HgZn3Te4 in P-43m, neutral Te vacancy, Te-rich | ML-r2SCAN+rVV10 | change in net magnetisation: 0.00 μB
Sc2Cu2Ge3 in Cmcm, neutral Ge vacancy, Ge-rich | ML-r2SCAN | change in net magnetisation: -0.01 μB
CoSi4Mo in C2, no. 5, neutral Mo-site vacancy (VMo), Mo-rich | ML-r2SCAN | change in net magnetisation: 0.00 μB
Bi3ScTe6 in R-3m, no. 166, neutral Te-site vacancy (VTe), Te-rich | ML-r2SCAN+rVV10 | change in net magnetisation: 0.00 μB
YAuAl in P63/mmc, neutral Au vacancy, Au-rich | ML-r2SCAN | change in net magnetisation: 0.01 μB
aluminum sulfide in Imm2, no. 44, neutral S-site vacancy (VS), S-rich | ML-r2SCAN | change in net magnetisation: 0.01 μB
Ca2Pt2In in C2/c, no. 15, neutral Ca-site vacancy (VCa), Ca-rich | ML-r2SCAN | change in net magnetisation: 0.00 μB
Gd2BiO2 in I4/mmm, no. 139, neutral Bi-site vacancy (VBi), Bi-rich | ML-r2SCAN | change in net magnetisation: 0.01 μB
Hf10Ta2Ga4C in P-31m, no. 162, neutral C-site vacancy (VC), C-rich | ML-r2SCAN | change in net magnetisation: 0.00 μB
PbBe4HfO7 in P63mc, neutral Be vacancy, Be-rich | ML-r2SCAN | change in net magnetisation: 0.37 μB
ZrMnAg in Cmcm, no. 63, neutral Zr-site vacancy (VZr), Zr-rich | ML-r2SCAN | change in net magnetisation: 1.23 μB
Mn3Tc4As6P3Pd3 in R-3m, no. 166, neutral Pd-site vacancy (VPd), Pd-rich | ML-r2SCAN | change in net magnetisation: 0.01 μB
Fe3Ge in Fm-3m, no. 225, neutral Fe-site vacancy (VFe), Fe-rich | ML-r2SCAN | change in net magnetisation: -1.34 μB
TiSn3P8O28 in Pc, no. 7, neutral Sn-site vacancy (VSn), Sn-rich | ML-r2SCAN+U | change in net magnetisation: 0.76 μB
TiVC in P3m1, no. 156, neutral Ti-site vacancy (v_{Ti}), Ti-rich | ML-r2SCAN | change in net magnetisation: 0.01 μB
C10H11N3O3 in P-1, neutral H vacancy, H-rich | ML-r2SCAN | change in net magnetisation: 0.99 μB
Sr3ScAlN4 in Pnna, no. 52, neutral Sc-site vacancy (VSc), Sc-rich | ML-r2SCAN | change in net magnetisation: 1.64 μB
BaYBi2O6 in P4/mmm, no. 123, neutral O-site vacancy (VO), O-rich | ML-r2SCAN+U | change in net magnetisation: -0.01 μB
CeSrSbO in P4/nmm, no. 129, neutral Sr-site vacancy (VSr), Sr-rich | ML-r2SCAN | change in net magnetisation: -0.45 μB
NH4VO3 in Pbcm, no. 57, neutral N-site vacancy (v_{N}), N-rich | ML-r2SCAN | change in net magnetisation: 0.93 μB
Mg2TiO3 in Immm, no. 71, neutral O-site vacancy (VO), O-rich | ML-r2SCAN+U | change in net magnetisation: 0.01 μB
Cs9AsTe3 in P2/m, no. 10, neutral Cs-site vacancy (VCs), Cs-rich | ML-r2SCAN | change in net magnetisation: 0.94 μB
CrGeIrO6 in P42nm, no. 102, neutral Ge-site vacancy (VGe), Ge-rich | ML-r2SCAN+U | change in net magnetisation: -1.05 μB
Lu3AlO6 in Cmc21, no. 36, neutral O-site vacancy (VO), O-rich | ML-r2SCAN | change in net magnetisation: 0.01 μB